Approximate values: calculated results with some random noise added.

With exchange and correlation described by approximate HSE06, the E(3-/-) - E_VBM for the Ge_Al–La_Al center in alpha-alumina (remark: some electrons of Ge_Al–La_Al(-3) may be the host's own) is 7.40 eV.
Going by approximate HSE06, the E(0/+) - E_VBM for N on C's site next to a vacancy of C in C (Fd-3m) should be 0.85 eV.
For the B_Si–C_N center in β-silicon nitride (P6_3/m, no. 176), the approximate r²SCAN E(2-/-) - E_VBM is 2.37 eV.
Based on approximate PBE0, the E(2-/-) - E_VBM for the C_O–Ca_Al center in alpha-alumina is estimated at about 5.04 eV.
In the approximate HSE06 description of the Mg_Al–V_N center in wurtzite aluminum nitride, the E(-/0) - E_VBM is about 4.71 eV.
Using approximate r²SCAN, we find that the E(2-/0) - E_VBM for the N_O–Sc_Hf center in ordered Hf0.5Zr0.5O2 (Pc, no. 7, an ordered alloy) is 1.46 eV.
The approximate HSE06 value of the E(4-/3-) - E_VBM for the V_Hf–V_O center in hafnium silicate (I4_1/amd, no. 141) (remark: v_Hf–v_O(-4) may not be converged) is 4.56 eV.
The approximate PBE0 prediction for the E(+/2+) - E_VBM of the point defect V_La in rhombohedral perovskite lanthanum aluminate is -0.09 eV.
The approximate r²SCAN value of the E(+/3+) - E_VBM for the Sc_Si–Si_C center in 4H-silicon carbide (P6_3mc, no. 186) is -0.2 eV.
The approximate r²SCAN functional places the E(-/0) - E_VBM for the Li_Ga–Li_Ga center in β-gallium oxide (C2/m, no. 12) at about 0.87 eV.
The E(6-/5-) - E_VBM obtained with approximate HSE06 for the Al_Hf–Ta_Hf center in ferroelectric orthorhombic hafnium oxide (remark: some electrons of Al_Hf–Ta_Hf(-5) may be the host's own; Al_Hf–Ta_Hf(-5) may not be converged; some electrons of Al_Hf–Ta_Hf(-6) may be the host's own; Al_Hf–Ta_Hf(-6) may not be converged) is 5.63 eV.
